compound & symmetry & case & method & remark & result \\
\hline
rhombohedral Sc3GaO6 & R-3, No. 148 & Sn replacing Ga (Sn_Ga) & ML-DD-RSH-CAM & further charges may be stable & (-1/0) charge transition level above the VBM 6.19 eV \\
tetragonal MnAl2Te4 & I-4, No. 82 & - & ML-DFT-r2SCAN & - & average LTC at 300 K excluding isotope scattering, from r2SCAN Boltzmann transport calculations 4.8 W m-1 K-1 \\
Lu3Be3Te2As3S & R-3m & - & ML-DFT-HSE06 & - & predicted Eg 0.76 eV \\
Ca3Y5S8 & R-3m & (01-12) surface & ML-DFT-r2SCAN & - & work function φ 2.10 eV \\
CuAu(101) on CoSi2(110) (fluorite structure) & - & - & ML-r2SCAN+rVV10 & this method failed a lab check & ideal work of separation (W_sep) 2.86 J m⁻² \\
monoclinic Zr4Ti3Nb2O17 & P2/c, No. 13 & - & ML-DFT-r2SCAN & - & effective mass of electrons 3.9 m_e \\
rhombohedral PdTiF6 & R-3, No. 148 & (01-12) face & ML-DFT-r2SCAN & - & γ_surf 0.36 J m⁻² \\
monoclinic RaSr2(O2)3 & C2/c, No. 15 & - & ML-DFT-r2SCAN & - & static dielectric constant κ 12.6 \\
tetragonal BeCdGe2As4 & I-42m, No. 121 & (110) face & ML-DFT-r2SCAN & - & r2SCAN-calculated fluorine adsorption energy ΔE_F -1.07 eV \\
orthorhombic RhPdPt4 & Fddd, No. 70 & - & ML-DFT-r2SCAN & - & bulk modulus B 248 GPa \\
cubic Hf6Pt7Zr16 & Fm-3m, No. 225 & - & ML-DFT-r2SCAN & - & Drude plasma frequency 1.99 eV \\
hexagonal Zr2SiSe & P63/mmc, No. 194 & (0001) face & ML-r2SCAN+D4 & - & γ_surf 1.50 J m⁻² \\
orthorhombic MnIr3 & Cmmm, No. 65 & - & ML-DFT-PBEsol & - & resistivity ρ at 300 K 14.1 μΩ cm \\
triclinic ordered Ga3Si2.25Sn0.75P & P-1, No. 2 & 300 K & ML-r2SCAN+rVV10 & - & isotope-pure lattice thermal conductivity (LTC) 16.2 W m-1 K-1 \\
orthorhombic AlTlCr2O4F5 & Iba2, No. 45 & - & ML-DFT-HSE06 & - & predicted Eg 1.19 eV \\
monoclinic BaHfV2O8 & C2/m, No. 12 & (11-2) face, from the bulk band edges & ML-DFT-HSE06 & - & ionisation energy 8.61 eV \\